the interface of Zn₀.₆₈₇₅Mg₀.₃₁₂₅O with Ga₀.₆₈₇₅Al₀.₃₁₂₅N, pseudomorphic on ZnO(101̄0) was studied in ML-HSE06+SOC (remark: this method failed a lab check), where its VBO (Mg₀.₃₁₂₅Zn₀.₆₈₇₅O relative to Al₀.₃₁₂₅Ga₀.₆₈₇₅N) equals -0.1 eV.
Within ML-HSE06+SOC, the interface of Al₀.₆₂₅Ga₀.₃₇₅As₀.₃₁₂₅P₀.₆₈₇₅ with Ga₀.₃₇₅Al₀.₆₂₅As, pseudomorphic on Si₀.₅Ge₀.₅(001) (remark: this method failed a lab check) is found to have a VBO (Al₀.₆₂₅Ga₀.₃₇₅As₀.₃₁₂₅P₀.₆₈₇₅ relative to Al₀.₆₂₅Ga₀.₃₇₅As) of -0.4 eV.
In0.75Al0.25As/CdS on InP(001) was studied in ML-HSE06+SOC (remark: this method failed a lab check), where its VBO (In₀.₇₅Al₀.₂₅As relative to CdS) equals 1.3 eV.
Within ML-HSE06+SOC, the interface of GaAs with Al₀.₆₂₅In₀.₃₇₅As, pseudomorphic on GaP(001) (remark: this method failed a lab check) is found to have a VBO (GaAs relative to In₀.₃₇₅Al₀.₆₂₅As) of 0.2 eV.
GaP/GaAs0.625P0.375 on InAs(001) was studied in ML-HSE06+SOC (remark: this method failed a lab check), where its VBO (GaP relative to GaAs₀.₆₂₅P₀.₃₇₅) equals -0.1 eV.
Within ML-HSE06+SOC, the interface of InP₀.₈₇₅As₀.₁₂₅ with Zn₀.₁₂₅Mg₀.₈₇₅S₀.₇₅Te₀.₂₅, pseudomorphic on In₀.₅₆₂₅Al₀.₄₃₇₅As(110) (remark: this method failed a lab check) is found to have a VBO (InAs₀.₁₂₅P₀.₈₇₅ relative to Zn₀.₁₂₅Mg₀.₈₇₅S₀.₇₅Te₀.₂₅) of 0.8 eV.
InAs/Al0.125Ga0.875As0.625Sb0.375 on GaAs(001) was studied in ML-HSE06+SOC (remark: this method failed a lab check), where its VBO (InAs relative to Al₀.₁₂₅Ga₀.₈₇₅As₀.₆₂₅Sb₀.₃₇₅) equals -0.1 eV.
Within ML-HSE06+SOC, In0.375Al0.625P0.9375Sb0.0625/In0.5Al0.1875Ga0.3125P on Ge(110) (remark: this method failed a lab check) is found to have a VBO (In₀.₃₇₅Al₀.₆₂₅P₀.₉₃₇₅Sb₀.₀₆₂₅ relative to In₀.₅Al₀.₁₈₇₅Ga₀.₃₁₂₅P) of 0.1 eV.
Within ML-HSE06+SOC, the interface of Mg₀.₄₃₇₅Cd₀.₅₆₂₅Te with Ga₀.₀₆₂₅Al₀.₉₃₇₅Sb, pseudomorphic on CdTe(001) (remark: this method failed a lab check) is found to have a VBO (Cd₀.₅₆₂₅Mg₀.₄₃₇₅Te relative to Al₀.₉₃₇₅Ga₀.₀₆₂₅Sb) of -0.9 eV.
the interface of Al₀.₉₃₇₅In₀.₀₆₂₅As with Al₀.₈₇₅In₀.₁₂₅As, pseudomorphic on AlAs(001) was studied in ML-HSE06+SOC (remark: this method failed a lab check), where its VBO (In₀.₀₆₂₅Al₀.₉₃₇₅As relative to In₀.₁₂₅Al₀.₈₇₅As) equals -0.1 eV.
the interface of Hg₀.₀₆₂₅Zn₀.₉₃₇₅Se₀.₇₅Te₀.₂₅ with GaP₀.₂₅As₀.₇₅, pseudomorphic on Si₀.₇₅Ge₀.₂₅(001) was studied in ML-HSE06+SOC (remark: this method failed a lab check), where its VBO (Hg₀.₀₆₂₅Zn₀.₉₃₇₅Se₀.₇₅Te₀.₂₅ relative to GaAs₀.₇₅P₀.₂₅) equals -0.2 eV.
Within ML-HSE06+SOC, the interface of Ge₀.₇₁₈₇₅Si₀.₂₈₁₂₅ with Sn₀.₁₂₅Ge₀.₈₇₅, pseudomorphic on Si₀.₂₈₁₂₅Ge₀.₇₁₈₇₅(001) (remark: this method failed a lab check) is found to have a VBO (Si₀.₂₈₁₂₅Ge₀.₇₁₈₇₅ relative to Ge₀.₈₇₅Sn₀.₁₂₅) of -0.6 eV.
the interface of InAs with AlP₀.₃₇₅As₀.₆₂₅, pseudomorphic on GaAs(001) was studied in ML-HSE06+SOC (remark: this method failed a lab check), where its VBO (InAs relative to AlAs₀.₆₂₅P₀.₃₇₅) equals 1.0 eV.
the interface of In₀.₇₅Al₀.₂₅As₀.₇₅P₀.₂₅ with Al₀.₀₆₂₅Ga₀.₉₃₇₅As₀.₇₅Sb₀.₂₅, pseudomorphic on InP(001) was studied in ML-HSE06+SOC (remark: this method failed a lab check), where its VBO (In₀.₇₅Al₀.₂₅As₀.₇₅P₀.₂₅ relative to Al₀.₀₆₂₅Ga₀.₉₃₇₅As₀.₇₅Sb₀.₂₅) equals -0.5 eV.
Within ML-HSE06+SOC, the interface of Al₀.₈₇₅In₀.₁₂₅As with In₀.₈₁₂₅Al₀.₀₆₂₅Ga₀.₁₂₅P, pseudomorphic on GaAs(001) (remark: this method failed a lab check) is found to have a VBO (In₀.₁₂₅Al₀.₈₇₅As relative to In₀.₈₁₂₅Al₀.₀₆₂₅Ga₀.₁₂₅P) of 0.0 eV.
the interface of InP with Ga₀.₃₁₂₅In₀.₆₈₇₅P, pseudomorphic on Si₀.₂₁₈₇₅Ge₀.₇₈₁₂₅(110) was studied in ML-HSE06+SOC (remark: this method failed a lab check), where its VBO (InP relative to In₀.₆₈₇₅Ga₀.₃₁₂₅P) equals 0.1 eV.